Machine-learning estimates, not calculations

When an Al atom occupying a Sn site next to a Na atom at an interstitial site in rutile SnO2 is calculated with ML-predicted HSE06, the binding energy (positive if they attract) (Al_Sn(-1) + Na_i(+1) → Al_Sn–Na_i(0)) is 0.72 eV.
We ran ML-HSE06 on a nearest-neighbor pair of indium in place of one aluminum atom and substitutional hafnium on the aluminum sublattice in wurtzite AlN (remark: shallow levels aren't counted) and found that its transition level above valence band (0/-1) is 5.14 eV.
We ran ML-HSE06 on the V_Ga defect immediately neighbouring P at a site normally held by Ga in zinc-blende GaAs (remark: shallow levels aren't counted) and found that its transition level above valence band (+1/0) is 0.04 eV.
We ran ML-predicted HSE06 on P on Zr's site next to interstitial C in HfZrO4 (Pc) (an ordered alloy) and found that its neutral complex dissociation energy is 2.99 eV.